Surrogate-model predictions

compound  space group  case  theory  migration barrier [eV]
ZrO2  P42/nmc  interstitial ruthenium diffusion, tetragonal, charge +1  ML-HSE06  1.91
zinc-blende CdTe  -  0 state of Ti on Cd moving with a neighbouring V_Cd  ML-r2SCAN  1.56